Output of a DFT surrogate for real and hypothetical materials (not first-principles results)

[ML-r2SCAN with HSE06 band edges] CaSi deposited on ZnO (0001) (remark: this method failed a lab check): Φ_Bn = -0.77 eV
[ML-r2SCAN with HSE06 band edges] TiAl3 deposited on CdZnTe2 (001) (remark: this method failed a lab check): Φ_Bn = 0.59 eV
[ML-r2SCAN with HSE06 band edges] PtCoO2 deposited on c-BN (001) (remark: this method failed a lab check): Φ_Bn = 4.40 eV
[ML-r2SCAN with HSE06 band edges] YSb deposited on AlGaAs2 (110) (remark: this method failed a lab check): Φ_Bn = 0.99 eV
[ML-r2SCAN with HSE06 band edges] Ta2B deposited on β-Ga2O3 (010) (remark: this method failed a lab check): Φ_Bn = 0.28 eV
[ML-r2SCAN with HSE06 band edges] NbGa3 deposited on BP (001) (remark: this method failed a lab check): Φ_Bn = 1.06 eV
[ML-r2SCAN with HSE06 band edges] CoSn2 on 3C-SiC(110) (remark: this method failed a lab check): Φ_Bn = 0.64 eV
[ML-r2SCAN with HSE06 band edges] RhIn deposited on diamond (001) (remark: this method failed a lab check): Φ_Bn = 4.50 eV
[ML-r2SCAN with HSE06 band edges] TiP on AlGaN2(10-10) (remark: this method failed a lab check): Φ_Bn = 1.55 eV
[ML-r2SCAN with HSE06 band edges] Lu5Si3 deposited on Si (110), with Cl segregation (remark: this method failed a lab check): Φ_Bn = 0.31 eV
[ML-r2SCAN with HSE06 band edges] Ru2B3 on Si(001), with segregated Sr (remark: this method failed a lab check): Φ_Bn = 0.32 eV
[ML-r2SCAN with HSE06 band edges] VRh deposited on GaAs (001) (remark: this method failed a lab check): Φ_Bn = 0.62 eV
[ML-r2SCAN with HSE06 band edges] WIr on InGaP2(110) (remark: this method failed a lab check): Φ_Bn = 0.76 eV
[ML-r2SCAN with HSE06 band edges] PdTe deposited on 4H-SiC (000-1) (remark: this method failed a lab check): Φ_Bn = 1.63 eV
[ML-r2SCAN with HSE06 band edges] Ni2B on AlGaSb2(110) (remark: this method failed a lab check): Φ_Bn = 0.37 eV
[ML-r2SCAN with HSE06 band edges] AuSn deposited on H-terminated diamond (001) (remark: this method failed a lab check): Φ_Bn = 4.91 eV
[ML-r2SCAN with HSE06 band edges] Nb3Ga deposited on InAlAs2 (001) (remark: this method failed a lab check): Φ_Bn = 0.54 eV
[ML-r2SCAN with HSE06 band edges] LaC2 deposited on ZnSe (001) (remark: this method failed a lab check): Φ_Bn = 0.37 eV
[ML-r2SCAN with HSE06 band edges] CaSi2 deposited on GaN (10-10) (remark: this method failed a lab check): Φ_Bn = 0.73 eV
[ML-r2SCAN with HSE06 band edges] AuCu3 deposited on CdSe (0001) (remark: this method failed a lab check): Φ_Bn = 0.04 eV
[ML-r2SCAN with HSE06 band edges] Pd2As on 4H-SiC(0001) (remark: this method failed a lab check): Φ_Bn = 1.47 eV
[ML-r2SCAN with HSE06 band edges] PdGa deposited on F-terminated diamond (001) (remark: this method failed a lab check): Φ_Bn = 1.45 eV
[ML-r2SCAN with HSE06 band edges] TaRh3 deposited on ZnO (10-10) (remark: this method failed a lab check): Φ_Bn = -0.09 eV
[ML-r2SCAN with HSE06 band edges] Ru2Si deposited on InAlAs2 (001) (remark: this method failed a lab check): Φ_Bn = 0.57 eV
[ML-r2SCAN with HSE06 band edges] Sc3Si5 deposited on Ge (111) (remark: this method failed a lab check): Φ_Bn = 0.27 eV
[ML-r2SCAN with HSE06 band edges] TiPdGe deposited on CdZnTe2 (001) (remark: this method failed a lab check): Φ_Bn = 0.71 eV
[ML-r2SCAN with HSE06 band edges] Zr2Ga on β-Ga2O3(-201) (remark: this method failed a lab check): Φ_Bn = -0.24 eV
[ML-r2SCAN with HSE06 band edges] Cr deposited on Si (001) (remark: this method failed a lab check): Φ_Bn = 0.54 eV
[ML-r2SCAN with HSE06 band edges] NiAs2 deposited on Si (110), with Zr segregation (remark: this method failed a lab check): Φ_Bn = 0.42 eV
[ML-r2SCAN with HSE06 band edges] PdSn4 deposited on Si (110), with Ca segregation (remark: this method failed a lab check): Φ_Bn = 0.57 eV
[ML-r2SCAN with HSE06 band edges] Hf3Rh5 on CdSe(10-10) (remark: this method failed a lab check): Φ_Bn = -0.16 eV
[ML-r2SCAN with HSE06 band edges] La2Ni3 on c-BN(110) (remark: this method failed a lab check): Φ_Bn = 2.29 eV